Estimated by a model fitted to DFT

a tetragonal ThOS(001)/tetragonal LiOH(001) junction was studied in estimated r2SCAN+rVV10, where its work of separation equals 0.22 J/m².
Within estimated r2SCAN+rVV10, a cubic Si(111)/rhombohedral RbHoS₂(112̄0) junction is found to have a work of separation of 1.21 J/m².
Within estimated r2SCAN+rVV10, Fm-3m VN(100) on P63mc BeO(11-20) (remark: this method failed a lab check: work of separation) is found to have a work of separation of 0.54 J/m².
an orthorhombic Ba₂ZnAs₂(010)/cubic BaZrO₃(100) junction was studied in estimated r2SCAN+rVV10, where its work of separation equals 0.73 J/m².
Within estimated r2SCAN+rVV10, a hexagonal ScB₂(101̄1)/tetragonal TiGa₃(001) junction is found to have a work of separation of 2.8 J/m².
Within estimated r2SCAN+rVV10, a hexagonal Ti(0001)/cubic PtSn₂(111) junction is found to have a work of separation of 2.8 J/m².
Fm-3m YSe(100) on Amm2 KNbO3(100) was studied in estimated r2SCAN+rVV10 (remark: this method failed a lab check: work of separation), where its work of separation equals 0.63 J/m².
Within estimated r2SCAN+rVV10, I41/amd TiO2(112) on I41/amd Mg2NF(001) is found to have a work of separation of 0.72 J/m².
a cubic SiGe(110)/orthorhombic GeSe(001) junction was studied in estimated r2SCAN+rVV10, where its work of separation equals 1.23 J/m².
Cmcm Nb2B3(010) on P-3m1 PtSe2(0001) was studied in estimated r2SCAN+rVV10, where its work of separation equals 2.09 J/m².
a cubic KBr(100)/rhombohedral AgScO₂(011̄2) junction was studied in estimated r2SCAN+rVV10, where its work of separation equals 0.44 J/m².
Pm-3m LaMg(100) on Pm-3m ScAl3(110) was studied in estimated r2SCAN+rVV10, where its work of separation equals 2.41 J/m².
Within estimated r2SCAN+rVV10, a cubic Ag(111)/tetragonal CuGaTe₂(110) junction (remark: this method failed a lab check: work of separation) is found to have a work of separation of 0.96 J/m².
Within estimated r2SCAN+rVV10, a tetragonal TiSb₂(112)/hexagonal Tm(0001) junction is found to have a work of separation of 2.64 J/m².
a hexagonal PtSb(101̄1)/tetragonal CuGaSe₂(110) junction was studied in estimated r2SCAN+rVV10 (remark: this method failed a lab check: work of separation), where its work of separation equals 1.1 J/m².
Within estimated r2SCAN+rVV10, an orthorhombic Ca₃GeO(121)/cubic K₂PdCl₆(110) junction is found to have a work of separation of 2.02 J/m².
Within estimated r2SCAN+rVV10, a hexagonal Cr₂AlC(0001)/cubic Mo₃Ga(110) junction is found to have a work of separation of 5.1 J/m².
CuPd(110)/SnO₂(101) was studied in estimated r2SCAN+rVV10 (remark: this method failed a lab check: a work of adhesion's change between two substrates), where its work of separation equals 1.78 J/m².
a cubic NaBr(100)/orthorhombic SrSi₆N₈(100) junction was studied in estimated r2SCAN+rVV10, where its work of separation equals 0.64 J/m².
a cubic TaN(100)/hexagonal Ti(0001) junction was studied in estimated r2SCAN+rVV10, where its work of separation equals 4 J/m².
Pm-3m SrMg(110) on P63mc ZnS(10-10) was studied in estimated r2SCAN+rVV10 (remark: this method failed a lab check: work of separation), where its work of separation equals 1.23 J/m².
Within estimated r2SCAN+rVV10, a tetragonal TlInTe₂(110)/tetragonal NaMgAs(101) junction is found to have a work of separation of 0.51 J/m².
P2/c ZnWO4(111) on Fm-3m PbTe(110) was studied in estimated r2SCAN+rVV10, where its work of separation equals 0.48 J/m².
a cubic BaSe(100)/tetragonal LaOBr(001) junction was studied in estimated r2SCAN+rVV10, where its work of separation equals 0.24 J/m².
Within estimated r2SCAN+rVV10, Cmcm FeAl6(100) on P63/mmc Re(10-10) is found to have a work of separation of 3.87 J/m².
Within estimated r2SCAN+rVV10, a tetragonal ZnF₂(101)/tetragonal Sr₄P₂O(101) junction is found to have a work of separation of 1.63 J/m².
a cubic NdMg₂(111)/hexagonal Ti₂InN(0001) junction was studied in estimated r2SCAN+rVV10, where its work of separation equals 2.91 J/m².
a hexagonal MoN(101̄0)/cubic VN(100) junction was studied in estimated r2SCAN+rVV10, where its work of separation equals 2.84 J/m².
an orthorhombic RuB₂(001)/cubic ScPt₃(100) junction was studied in estimated r2SCAN+rVV10, where its work of separation equals 4.14 J/m².
a cubic NdMg₂(100)/cubic Si(100) junction was studied in estimated r2SCAN+rVV10 (remark: this method failed a lab check: work of separation), where its work of separation equals 2.71 J/m².
Within estimated r2SCAN+rVV10, Fm-3m TaN(100) on Fm-3m CsH(110) (remark: this method failed a lab check: work of separation) is found to have a work of separation of 0.4 J/m².
a tetragonal HfO₂(001)/tetragonal LaSF(001) junction was studied in estimated r2SCAN+rVV10, where its work of separation equals 1.05 J/m².